# Predictions of a model fitted to DFT for possibly hypothetical materials

## I4/m Zr5Te4(110)/F-43m BN(110) interface
ML-r2SCAN+rVV10 with HSE06 band edges results
remark: this method failed a lab check
E_c − E_F at the interface: 2.25 eV

## Bi4Cu4S9 (bismuth copper sulfide) [Pnma, No. 62], (110) surface plane
ML-DFT (r2SCAN) results
surface energy per unit area: 0.35 J/m^2

## Ba3RuO6 (barium ruthenium oxide) [C2/m, No. 12]
ML-DFT (r2SCAN) results
incompressibility: 95 GPa

## CuCo4AlTe8 (copper cobalt aluminum telluride) [P-42m, No. 111]
ML-r2SCAN+rVV10 results
G: 27.0 GPa

## Hf2Sn2N (hafnium tin nitride) [P-3m1, No. 164], (10-10) surface plane
ML-DFT (r2SCAN) results
work function Φ: 3.84 eV

## Ca2VIO6 (010) surface [P21/c, No. 14]
ML-DFT (r2SCAN) results
surface energy per unit area: 0.56 J/m^2

## Ba2V6SiP2 [I4/mmm], (001) surface
ML-DFT (r2SCAN) results
r2SCAN-calculated sulfur adsorption energy ΔE_S: -2.43 eV

## ScVO4 (scandium vanadium oxide) [P3121, No. 152], (10-11) surface plane
ML-DFT (r2SCAN) results
surface energy per unit area: 0.63 J/m^2

## MgBO [Pmma]
ML-DFT-PBEsol results
electron-phonon resistivity at 300 K: 15.9 uOhm cm

## Ca-Pt-Sn compound Ca8Pt2Sn [C2/m, No. 12]
ML-DFT (r2SCAN) results
predicted bandgap: 0.00 eV

## AtScCl5 [C2/c, No. 15]
ML-r2SCAN+rVV10 results
average electron effective mass: 3.1 m_e

## PaPuCl5 (protactinium plutonium chloride) [P21/m, No. 11], (001) surface plane
ML-r2SCAN+rVV10 results
surface energy per unit area: 0.25 J/m^2

## HfO2(001) (tetragonal zirconia type) with a Re(0001) overlayer
ML-r2SCAN+rVV10 with HSE06 band edges results
E_c − E_F at the interface: 2.01 eV

## amorphous (Al2O3)0.417(GeO2)0.485(Y2O3)0.098
ML-DFT (r2SCAN) results
remark: a learned potential made the glass
predicted E_g (with band tails): 3.92 eV

## Pm-3m MgPd(110)/Pnma SrCO3(100) interface
ML-r2SCAN+rVV10 with HSE06 band edges results
remark: this method failed a lab check
E_c − E_F at the interface: 2.17 eV

## Pm-3n Nb3Ge(100) on R3m GeSe(11-20)
ML-r2SCAN+rVV10 results
remark: this method failed a lab check
work of separation (WoS): 2.80 J/m^2